# Output of a DFT surrogate for real and hypothetical materials (not first-principles results)

crystal & symmetry & functional & refraction index \\
\hline
Li3RhH4 & Cmcm & ML-HSE06 hybrid DFT & 3.26 \\
In$_7$GaP$_8$ & F-43m, No. 216 & ML-r2SCAN meta-GGA & 3.13 \\
LiTbBe3CdTe6 & C2/c & ML-HSE06 hybrid DFT & 2.74 \\
elpasolite K$_2$NaCoF$_6$ & - & ML-HSE06 hybrid DFT & 1.448 \\